Task: estimate the ML-r²SCAN result for Zn₂CaBa₂Ge₂ [Immm].
Answer: solar absorptivity of the opaque material 54.9 %

Task: estimate the ML-r²SCAN result for PtCo₂Ti [P4₂/mmc].
Answer: solar absorptivity of the opaque material 38.9 %

Task: estimate the ML-r²SCAN result for Rh₂AgAlMn₂Sc₂ [F4̄3m].
Answer: solar absorptivity of the opaque material 44.4 %

Task: estimate the ML-r²SCAN result for Pt₅ZrMg₂ [P1].
Answer: solar absorptivity of the opaque material 41.6 %

Task: estimate the ML-r²SCAN result for L12-ordered NiPd₃.
Answer: solar absorptivity of the opaque material 24.9 %

Task: estimate the ML-r²SCAN result for In₅PtLa [P4/mmm].
Answer: solar absorptivity of the opaque material 34.8 %

Task: estimate the ML-r²SCAN result for Zn₂Sc₃Zr₂ [R3m].
Answer: solar absorptivity of the opaque material 43.3 %

Task: estimate the ML-r²SCAN result for ZnPt₃Pd₄ [P4mm].
Answer: solar absorptivity of the opaque material 24.7 %

Q: What does ML-r²SCAN give for MnCoGa [P63/mmc]?
A: The solar absorptivity of the opaque material is 41.9 %.

Task: estimate the ML-r²SCAN result for BaCaLa2Ga8 [P21/m].
Answer: solar absorptivity of the opaque material 46.7 %

Task: estimate the ML-r²SCAN result for SnPd₄Sr₂Ge₃ [P4̄m2].
Answer: solar absorptivity of the opaque material 31.8 %

Task: estimate the ML-r2SCAN+rVV10 result for Y₆SbP₂Au₃ [C2/m].
Answer: solar absorptivity of the opaque material 55.3 %

Task: estimate the ML-r²SCAN result for ScIn3Sn2 [P6/mmm].
Answer: solar absorptivity of the opaque material 22.9 %

Q: What does ML-r²SCAN give for Ti3PdPt [I4mm]?
A: The solar absorptivity of the opaque material is 39.8 %.

Q: What does ML-r²SCAN give for NbTi₄GeB₂ [I4/mcm]?
A: The solar absorptivity of the opaque material is 46.4 %.

Q: What does ML-r²SCAN give for ZnMgReN [R3m]?
A: The solar absorptivity of the opaque material is 47.5 %.

Task: estimate the ML-r²SCAN result for RhPd₉Ge₂ [P4/mmm].
Answer: solar absorptivity of the opaque material 32.4 %

Task: estimate the ML-r²SCAN result for GaZnIrCo [F4̄3m].
Answer: solar absorptivity of the opaque material 38.8 %

Task: estimate the ML-r²SCAN result for IrAuCoFe₂ [P4/mmm].
Answer: solar absorptivity of the opaque material 36.7 %

Task: estimate the ML-r²SCAN result for V₅Cu₆Y₃ [Immm].
Answer: solar absorptivity of the opaque material 42.0 %

Q: What does ML-r²SCAN give for Sc9Al7CuNi [Cmmm]?
A: The solar absorptivity of the opaque material is 44.3 %.

Q: What does ML-r²SCAN give for Rh₂TiZr [P4/mmm]?
A: The solar absorptivity of the opaque material is 41.1 %.

Task: estimate the ML-r²SCAN result for Zn₂PtBa [Cmcm].
Answer: solar absorptivity of the opaque material 40.2 %

Task: estimate the ML-r²SCAN result for LaAg2 [P4/nmm].
Answer: solar absorptivity of the opaque material 40.4 %